# Estimates from a network trained on simulations for real and hypothetical materials

With ML-DFT (r2SCAN), we obtain for Zn$_2$Hf$_2$Ru (Cmcm) an imaginary dielectric function ε$_2$ (interband only) at 1.25 eV of 28.2.